Machine-learning estimates, not calculations

* monoclinic HfO$_{2}$ in P2$_{1}$/c, no. 14, vacancy-lutetium pair (Va$_{Hf}$–Lu$_{Hf}$): estimated HSE06 E$_{b}$ for Lu$_{Hf}$′ + Va$_{Hf}$′′ ⇌ (Lu$_{Hf}$-Va$_{Hf}$)′′′ (positive if bound) -0.02 eV
* GaN, hafnium-cadmium pair (Hf$_{Ga}$–Cd$_{Ga}$): ML-HSE06 E$_{b}$ for Cd$_{Ga}$′ + Hf$_{Ga}^{•}$ ⇌ (Cd$_{Ga}$-Hf$_{Ga}$)$^{×}$ (positive if bound) 0.56 eV
* Si, gallium-aluminum pair (Ga$_{Si}$–Al$_{Si}$): estimated HSE06 E$_{b}$ for Al$_{Si}$′ + Ga$_{Si}$′ + h⁺ ⇌ (Al$_{Si}$-Ga$_{Si}$)′ (positive if bound) 0.19 eV
* 4H-SiC in P6$_{3}$mc, no. 186, lithium-germanium pair (Li$_{Si}$–Ge$_{C}$): estimated HSE06 E$_{b}$ for neutral defects (positive if bound) 1.82 eV